Estimates for ideal, clean interfaces

Calculations on cubic La₂Hf₂O₇(110) covered by cubic GaSb(110) with ML-predicted r²SCAN+rVV10 yield an ideal work of separation of 0.5 J/m^2. With ML-predicted r²SCAN+rVV10, we obtain for tetragonal CuBSe₂(101) covered by hexagonal V₂GaC(0001) (remark: this method failed a lab check: work of separation) an ideal work of separation of 2.75 J/m^2. Calculations on cubic PdCu₃(100) covered by tetragonal Hf₅Te₄(100) with ML-predicted r²SCAN+rVV10 yield an ideal work of separation of 1.66 J/m^2. With ML-predicted r²SCAN+rVV10, we obtain for hexagonal Hf₅Si₃(10-10) covered by cubic SrHg(100) an ideal work of separation of 2.29 J/m^2. Calculations on cubic CeO₂(110) covered by rhombohedral Sr₃V₂O₈(01-12) with ML-predicted r²SCAN+rVV10 yield an ideal work of separation of 1.24 J/m^2. Calculations on tetragonal CdSnP₂(110) covered by hexagonal MoP(10-10) with ML-predicted r²SCAN+rVV10 (remark: this method failed a lab check: work of separation) yield an ideal work of separation of 1.19 J/m^2. With ML-predicted r²SCAN+rVV10, we obtain for tetragonal CuInSe₂(103) covered by cubic BaNbO₃(110) (remark: this method failed a lab check: work of separation) an ideal work of separation of 1.14 J/m^2. Calculations on rhombohedral RbTmS₂(10-11) covered by trigonal Sm₂O₂Se(01-11) with ML-predicted r²SCAN+rVV10 yield an ideal work of separation of 0.67 J/m^2. With ML-predicted r²SCAN+rVV10, we obtain for tetragonal Hf₂Ge(112) covered by cubic LaZn(110) an ideal work of separation of 2.64 J/m^2. With ML-predicted r²SCAN+rVV10, we obtain for tetragonal Sr₄P₂O(101) covered by cubic LaNi₂(111) (remark: this method failed a lab check: work of separation) an ideal work of separation of 1.28 J/m^2. With ML-predicted r²SCAN+rVV10, we obtain for SiO₂(100) [I-42d] covered by cubic YZn(110) (remark: this method failed a lab check: work of separation) an ideal work of separation of 2.81 J/m^2. Calculations on orthorhombic Ca₂Ge(001) covered by cubic ErMg(100) with ML-predicted r²SCAN+rVV10 (remark: this method failed a lab check: work of separation) yield an ideal work of separation of 1.4 J/m^2. Calculations on orthorhombic Cs₂Se₃(110) covered by InSe(0001) [P6₃/mmc] with ML-predicted r²SCAN+rVV10 yield an ideal work of separation of 0.23 J/m^2. With ML-predicted r²SCAN+rVV10, we obtain for tetragonal Mn₂Au(001) covered by cubic Mo₃Ga(100) an ideal work of separation of 3.85 J/m^2. Calculations on R-3 Mo3Te4(10-11) on P63/mmc Tc(10-11) with ML-predicted r²SCAN+rVV10 yield an ideal work of separation of 2.36 J/m^2. With ML-predicted r²SCAN+rVV10, we obtain for cubic ZnSe(110) covered by cubic Co(110) (remark: this method failed a lab check: work of separation) an ideal work of separation of 1.59 J/m^2. Calculations on rhombohedral Bi(0001) covered by W(100) [Im-3m] with ML-predicted r²SCAN+rVV10 yield an ideal work of separation of 2.39 J/m^2. Calculations on cubic AgCl(100) covered by tetragonal Cu₂CdSiTe₄(103) with ML-predicted r²SCAN+rVV10 yield an ideal work of separation of 0.48 J/m^2. Calculations on P212121 As2O5(100) on Fm-3m MgO(100) with ML-predicted r²SCAN+rVV10 yield an ideal work of separation of 1.22 J/m^2. With ML-predicted r²SCAN+rVV10, we obtain for tetragonal Ca₄Bi₂O(001) covered by orthorhombic Nb₂C(100) (remark: this method failed a lab check: work of separation) an ideal work of separation of 1.87 J/m^2. Calculations on rhombohedral BaGeF₆(10-10) covered by cubic CsH(100) with ML-predicted r²SCAN+rVV10 yield an ideal work of separation of 0.41 J/m^2. With ML-predicted r²SCAN+rVV10, we obtain for tetragonal CdZnTe₂(001) [zincblende (100)] covered by orthorhombic RuAs₂(101) an ideal work of separation of 1.15 J/m^2. Calculations on cubic CdTe(110) covered by cubic Co₂MnSi(110) with ML-predicted r²SCAN+rVV10 (remark: this method failed a lab check: work of separation) yield an ideal work of separation of 1.3 J/m^2. Calculations on cubic SrSe(100) covered by cubic PrMg₂(111) with ML-predicted r²SCAN+rVV10 (remark: this method failed a lab check: work of separation) yield an ideal work of separation of 0.82 J/m^2.